Estimated by a model fitted to DFT

## AlN [#186], vacancy-mediated sulfur diffusion on the nitrogen sublattice, wurtzite, charge state 0
surrogate r2SCAN results
migration barrier: 5.2 eV

## AlLaO3 [#167], migration of the iron interstitial, rhombohedral, charge state +2
ML-r2SCAN results
migration barrier: 1.93 eV

## α-Al2O3 [#167], gallium–phosphorus defect pair (Ga_Al–P_O)
estimated HSE06 results
binding energy (positive if they attract) (Fermi level at mid-gap): 0.56 eV

## cuprite Cu2O, carbon–vacancy defect pair (C_O–V_O)
ML-HSE06 results
binding energy (positive if they attract) (C_O(0) + v_O(0) → C_O–v_O(0)): 0.28 eV

## beta-Si3N4 [P63/m], Nb on Si's site next to Sc on Si's site
ML-estimated HSE06 results
binding energy (positive if they attract) (Nb_Si(+1) + Sc_Si(-1) → Nb_Si–Sc_Si(0)): 0.78 eV

## Ge [#227], vacancy-mediated oxygen diffusion on the germanium sublattice, diamond-cubic, charge state -2
ML-r2SCAN results
migration barrier: 1.22 eV

## ordered Hf0.5Zr0.5O2 [#7], aluminum–boron defect pair (Al_Hf–B_Zr), ordered alloy
estimated HSE06 results
remark: shallow levels aren't counted
transition level above valence band (+1/0): 0.81 eV

## monoclinic HfO2, lutetium–nickel defect pair (Lu_Hf–Ni_i)
ML-predicted HSE06 results
remark: shallow levels aren't counted
transition level above valence band (-1/-2): 5.51 eV

## α-quartz SiO2 [P3221], Li on Si's site next to interstitial Li
surrogate HSE06 results
binding energy (positive if they attract) (Fermi level at the conduction band's bottom): 1.61 eV

## c-Si, copper–nickel defect pair (Cu_i–Ni_i)
estimated HSE06 results
binding energy (positive if they attract) (Cu_i(0) + Ni_i(0) → Cu_i–Ni_i(0)): 0.18 eV

## BAs [F-43m], C migration by the vacancy mechanism, zinc-blende, on B's site, paired with a vacancy of B, charge -2
estimated r2SCAN results
migration barrier: 3.47 eV

## alpha-CaF2, molybdenum–nickel defect pair (Mo_Ca–Ni_Ca)
surrogate HSE06 results
binding energy (positive if they attract) (Mo_Ca(-1) + Ni_Ca(-2) → Mo_Ca–Ni_Ca(-3)): 0.4 eV

## monoclinic ZrO2, magnesium–niobium defect pair (Mg_Zr–Nb_Zr)
ML-predicted HSE06 results
binding energy (positive if they attract) (between neutral defects): 2.46 eV

## 2H-WSe2, pair made of niobium at the tungsten position and vanadium at an interstitial site
estimated HSE06 results
binding energy (positive if they attract) (Fermi level at mid-gap): 0.89 eV

## wurtzite GaN [#186], beryllium–nitrogen defect pair (Be_Ga–N_i)
estimated HSE06 results
binding energy (positive if they attract) (Be_Ga(-1) + N_i(0) → Be_Ga–N_i(-1)): 0.94 eV

## 3C-SiC [#216], vacancy–lithium defect pair (V_Si–Li_i)
ML-HSE06 results
binding energy (positive if they attract) (v_Si(0) + Li_i(+1) → v_Si–Li_i(+1)): 1 eV

## α-quartz GeO2 [P3121], W on Ge's site next to interstitial H
surrogate HSE06 results
binding energy (positive if they attract) (Fermi level at mid-gap): -0.29 eV

## β-Ga2O3 [#12], aluminum–molybdenum defect pair (Al_Ga–Mo_Ga)
ML-predicted HSE06 results
binding energy (positive if they attract) (Al_Ga(0) + Mo_Ga(+3) → Al_Ga–Mo_Ga(+3)): -0.08 eV

## sinoite (Si2N2O), indium–nitrogen defect pair (In_Si–N_O)
ML-HSE06 results
remark: shallow levels aren't counted
transition level above valence band (+2/+1): 0.58 eV

## TiO2 [#136], migration of the manganese interstitial, rutile, charge state +3
estimated r2SCAN results
migration barrier: 1.08 eV

## zincblende Si0.5Ge0.5 [#216], boron–fluorine defect pair (B_Si–F_Ge), ordered alloy
surrogate HSE06 results
binding energy (positive if they attract) (B_Si(-1) + F_Ge(+1) → B_Si–F_Ge(0)): 0.82 eV

## h-BN, germanium–copper defect pair (Ge_B–Cu_i)
ML-HSE06 results
binding energy (positive if they attract) (Ge_B(-1) + Cu_i(+1) → Ge_B–Cu_i(0)): 2.17 eV

## TiSrO3 [#140], migration of the aluminum interstitial, tetragonal, charge state +1
surrogate r2SCAN results
migration barrier: 1.23 eV

## ZnO [#186], vacancy-mediated indium diffusion on the zinc sublattice, wurtzite, charge state -1
ML-predicted HSE06 results
migration barrier: 1.22 eV

## rutile SnO2 [#136], barium–niobium defect pair (Ba_Sn–Nb_Sn)
surrogate HSE06 results
binding energy (positive if they attract) (between neutral defects): 2.84 eV

## periclase (MgO), manganese–yttrium defect pair (Mn_Mg–Y_Mg)
estimated HSE06 results
binding energy (positive if they attract) (between neutral defects): 1.37 eV

## sphalerite ZnSe, chlorine–cobalt defect pair (Cl_Se–Co_i)
ML-predicted HSE06 results
binding energy (positive if they attract) (Cl_Se(+1) + Co_i(+1) → Cl_Se–Co_i(+2)): -0.29 eV

## zinc-blende InP [F-43m], Zr on In's site next to a vacancy of P
surrogate HSE06 results
binding energy (positive if they attract) (Fermi level at mid-gap): -0.23 eV

## Y2O3 [#206], vacancy-mediated arsenic diffusion on the oxygen sublattice, bixbyite, charge state -1
ML-r2SCAN results
migration barrier: 2.59 eV

## HfSiO4 [#141], nitrogen–rhenium defect pair (N_O–Re_Hf)
estimated HSE06 results
binding energy (positive if they attract) (N_O(-1) + Re_Hf(+1) → N_O–Re_Hf(0)): 1.26 eV

## tungstenite (WS2) [#194], phosphorus–hydrogen defect pair (P_S–H_i)
estimated HSE06 results
binding energy (positive if they attract) (between neutral defects): 2.85 eV

## GaAs [#216], migration of the iron interstitial, zinc-blende, charge state +2
surrogate HSE06 results
migration barrier: 0.72 eV